Machine-learning estimates, not calculations

HfO2 (Pca21), interstitial C next to interstitial H by surrogate HSE -> binding energy (positive if they attract) (C_i(-2) + H_i(-1) → C_i–H_i(-3)) 0.4 eV
cubic carbon (Fd-3m), substitutional Sc neighboring a Cr interstitial (Sc_C–Cr_i) by ML-HSE (remark: shallow levels aren't counted) -> transition level above valence band (+1/0) 3.08 eV
4H-silicon carbide, Ga substitutional on C neighboring a missing Si atom (Ga_C–v_Si) by surrogate HSE (remark: shallow levels aren't counted) -> transition level below conduction band (0/-1) 1.86 eV
bixbyite indium oxide, Al substitutional on In neighboring a Ba substitutional on In (Al_In–Ba_In) by surrogate HSE -> binding energy (positive if they attract) (between neutral defects) 0.69 eV
zinc-blende gallium antimonide, Ba substitutional on Ga neighboring a Ca substitutional on Ga (Ba_Ga–Ca_Ga) by ML-predicted HSE -> binding energy (positive if they attract) (Ba_Ga(-1) + Ca_Ga(-1) → Ba_Ga–Ca_Ga(-2)) -0.22 eV
baddeleyite (zirconia), B substitutional on Zr neighboring an In substitutional on Zr (B_Zr–In_Zr) by surrogate HSE (remark: shallow levels aren't counted) -> transition level below conduction band (+2/+1) 4.95 eV
wurtzite gallium nitride (P63mc), Fe substitutional on Ga neighboring a Na substitutional on Ga (Fe_Ga–Na_Ga) by ML-estimated HSE (remark: shallow levels aren't counted) -> transition level above valence band (-1/-2) 1.32 eV
wurtzite aluminum nitride (P63mc), Zr substitutional on Al neighboring a C interstitial (Zr_Al–C_i) by ML-estimated HSE (remark: shallow levels aren't counted) -> transition level above valence band (+3/+2) 0.88 eV